ML-r2SCAN predicts that Ti4NiIr3 (space group I4/mmm) has a reflectivity (550 nm) of 49 %.

ML-r²SCAN+rVV10 predicts that BiAl7Ge16O42(O2)3 (space group P1) has a mean atomic volume of 12 Å³ per atom.

ML-r²SCAN+rVV10 with HSE06 band edges gives cubic TlBr(110) covered by trigonal Te(10-10) a CBM of Te relative to TlBr of -0.3 eV.

ML-r2SCAN predicts that Sc2MnN3 (space group Immm) has a maximum local spin magnetic moment μ_spin within a sphere of 3.0 μB.

ML-r²SCAN+rVV10 gives R-3m CdCl2(0001) on P-6m2 ZrTe(10-11) a minimum interfacial distance of 2.7 angstrom.

ML-r2SCAN predicts that MnNb4Al3 (space group I4/mmm) has an E(lowest non-FM order) − E(FM) of -16 meV per magnetic atom.

ML-r²SCAN with HSE06 band edges predicts that fluorine replacing oxygen (F_{O}) in Fe2O3 (space group R-3c) (remark: further charges may be stable) has a transition level ε(0/+) measured down from the CBM of 0.4 eV.

ML-r2SCAN gives NaCl3 (space group Pnma) a density of states effective mass of holes of 8 mₑ.

ML-r²SCAN+rVV10 with HSE06 band edges predicts that a film of pyrite-type PdSb2(100) on trigonal ZrSe2(0001) (remark: this method failed a lab check) has a p-SBH of 0.6 eV.

ML-r2SCAN gives KZn4Sb3Se12 (space group R3) a predicted direct-gap volume deformation potential a_V of 0.0 eV.

ML-r²SCAN+rVV10 gives In2Zr2Fe (space group I4/mmm) an abs((N_↑ − N_↓)/(N_↑ + N_↓)) at E_F of 1 %.

ML-r²SCAN+rVV10 gives Na6OBr4 (space group R-3c) a vibrational free energy F_vib at T = 100 K of 22 meV per atom.

ML-HSE06 predicts that In4Fe2CuAs2O14 (space group C2/c) has a reflectivity below the band gap of 0.13.

ML-r2SCAN gives Pa2N2Te (space group P4/m) a predicted energy gap including spin-orbit interaction of 0.0 eV.

ML-r²SCAN+rVV10 predicts that KTlMgBr6 (space group P312) has a c-axis electron effective mass of 1.0 mₑ.

ML-r2SCAN gives Er3S4 (space group Cmmm) a D_calc of 6.5 g/cc.